Read every value below as a machine-learned estimate of what the stated method would give, not as a calculation or measurement. Some random noise has been added.

In the case of Mn on C's site next to interstitial Co in C (Fd-3m), the binding energy Eb (neutral defects, > 0 is attractive) from ML-estimated DFT-HSE06 is about 5.0 eV.
Here the impurity-modified work of separation for an overlayer of Pb(001) on NiSi(111) with 1.4e15 Ti atoms per square centimetre at the buried interface (remark: not checked against measurements) is given by ML-estimated DFT-r2SCAN as about 2.3 J/m2.
The predicted pair stabilization energy (energy saved by combining two neutral defects into a neutral complex) for the B_W substitutional defect directly beside an added Cr atom on top of the layer in monolayer WSe₂, using ML-estimated DFT-HSE06, is 4.2 eV.
In the case of O on Ge's site next to Se on Ge's site in zinc-blende SiGe (F-43m, an ordered alloy), the binding energy for neutral defects (positive means attraction) from ML-estimated DFT-HSE06 is 1.8 eV.
For the Pt(001)/tetragonal zirconia-structured ZrO₂(001) stack with 1.1e15 atoms/cm² of S between the layers (remark: not checked against measurements), the relaxed separation work (lower of the values for leaving the impurity on the film or on the substrate) at the ML-estimated DFT-r2SCAN level of theory is about 0.30 J/m2.
The predicted association energy for neutral defects (positive if bound) for S on O's site next to interstitial W in cubic Y2O3 (Ia-3), using ML-estimated DFT-HSE06, is about 0.0 eV.
We consider the Y–La complex (Y_{Si}–La_{Ge}) in zinc-blende Si0.5Ge0.5 (#216, ordered alloy phase), for which the ML-estimated DFT-HSE06 E_b (neutral defects, positive = bound) is about 2.2 eV.
